## HfW2 on an AlSb(001) substrate
ML-r2SCAN with HSE06 band edges results
remark: this method failed a lab check
Schottky barrier to the conduction band: 0.94 eV

## Ni5Ga3 on ZnS(001)
ML-r2SCAN with HSE06 band edges results
remark: this method failed a lab check
Schottky barrier to the conduction band: 1.39 eV

## YPt2 on a ZnO(0001) substrate
ML-r2SCAN with HSE06 band edges results
remark: this method failed a lab check
Schottky barrier to the conduction band: -0.43 eV

## RuSb on AlGaAs2(001)
ML-r2SCAN with HSE06 band edges results
remark: this method failed a lab check
Schottky barrier to the conduction band: 1.06 eV

## PdBi2 on an AlN(10-10) substrate
ML-r2SCAN with HSE06 band edges results
remark: this method failed a lab check
Schottky barrier to the conduction band: 2.95 eV

## WB2 on a 3C-SiC(110) substrate
ML-r2SCAN with HSE06 band edges results
remark: this method failed a lab check
Schottky barrier to the conduction band: 0.66 eV

## ReSi on a 6H-SiC(0001) substrate
ML-r2SCAN with HSE06 band edges results
remark: this method failed a lab check
Schottky barrier to the conduction band: 1.03 eV

## Hf5Ge3 on ZnSe(001)
ML-r2SCAN with HSE06 band edges results
remark: this method failed a lab check
Schottky barrier to the conduction band: 0.89 eV

## ZrW2 on an α-Ga2O3(11-20) substrate
ML-r2SCAN with HSE06 band edges results
remark: this method failed a lab check
Schottky barrier to the conduction band: 0.38 eV

## TiPt8 on a GaAs(001) substrate
ML-r2SCAN with HSE06 band edges results
remark: this method failed a lab check
Schottky barrier to the conduction band: 0.67 eV

## Nb3Sn on AlN(000-1)
ML-r2SCAN with HSE06 band edges results
remark: this method failed a lab check
Schottky barrier to the conduction band: 2.02 eV

## Hf3Si2 on 6H-SiC(000-1)
ML-r2SCAN with HSE06 band edges results
remark: this method failed a lab check
Schottky barrier to the conduction band: 0.85 eV

## ErGa2 on a Si(111) substrate, with N segregation
ML-r2SCAN with HSE06 band edges results
remark: this method failed a lab check; 4f levels left out
Schottky barrier to the conduction band: 0.34 eV

## TiH2 on a 3C-SiC(110) substrate
ML-r2SCAN with HSE06 band edges results
remark: this method failed a lab check
Schottky barrier to the conduction band: 0.35 eV

## MoAl5 on SiGe(001)
ML-r2SCAN with HSE06 band edges results
remark: this method failed a lab check
Schottky barrier to the conduction band: 0.63 eV

## NbSn2 on a 6H-SiC(0001) substrate
ML-r2SCAN with HSE06 band edges results
remark: this method failed a lab check
Schottky barrier to the conduction band: 0.69 eV

## Zr3Au on F-terminated diamond(001)
ML-r2SCAN with HSE06 band edges results
remark: this method failed a lab check
Schottky barrier to the conduction band: 0.40 eV

## YNi5 on Ge(111)
ML-r2SCAN with HSE06 band edges results
remark: this method failed a lab check
Schottky barrier to the conduction band: 0.49 eV

## NiSi2 on 3C-SiC(110)
ML-r2SCAN with HSE06 band edges results
remark: this method failed a lab check
Schottky barrier to the conduction band: 0.46 eV

## TaTe2 on a Ga2AsP(001) substrate
ML-r2SCAN with HSE06 band edges results
remark: this method failed a lab check
Schottky barrier to the conduction band: 1.23 eV

## WP2 on CdTe(001)
ML-r2SCAN with HSE06 band edges results
remark: this method failed a lab check
Schottky barrier to the conduction band: 0.51 eV

## FeNi3 on an AlN(10-10) substrate
ML-r2SCAN with HSE06 band edges results
remark: this method failed a lab check
Schottky barrier to the conduction band: 3.08 eV

## Ni2B on Si(110)
ML-r2SCAN with HSE06 band edges results
remark: this method failed a lab check
Schottky barrier to the conduction band: 0.53 eV

## Ta2Ni on a CdTe(001) substrate
ML-r2SCAN with HSE06 band edges results
remark: this method failed a lab check
Schottky barrier to the conduction band: 0.54 eV

## PtCoO2 on an AlAs(110) substrate
ML-r2SCAN with HSE06 band edges results
remark: this method failed a lab check
Schottky barrier to the conduction band: 1.07 eV

## NbZn3 on a 4H-SiC(000-1) substrate
ML-r2SCAN with HSE06 band edges results
remark: this method failed a lab check
Schottky barrier to the conduction band: 1.86 eV

## CuS on a SiGe(001) substrate
ML-r2SCAN with HSE06 band edges results
remark: this method failed a lab check
Schottky barrier to the conduction band: 0.55 eV

## Sc5Si3 on an AlGaN2(10-10) substrate
ML-r2SCAN with HSE06 band edges results
remark: this method failed a lab check
Schottky barrier to the conduction band: 1.53 eV

## YGa on an O-terminated diamond(001) substrate
ML-r2SCAN with HSE06 band edges results
remark: this method failed a lab check
Schottky barrier to the conduction band: 3.88 eV

## RhO2 on α-Ga2O3(0001)
ML-r2SCAN with HSE06 band edges results
remark: this method failed a lab check
Schottky barrier to the conduction band: 2.85 eV

## TiZn3 on a diamond(001) substrate
ML-r2SCAN with HSE06 band edges results
remark: this method failed a lab check
Schottky barrier to the conduction band: 3.98 eV

## BaGe6 on a ZnO(0001) substrate
ML-r2SCAN with HSE06 band edges results
remark: this method failed a lab check
Schottky barrier to the conduction band: -0.90 eV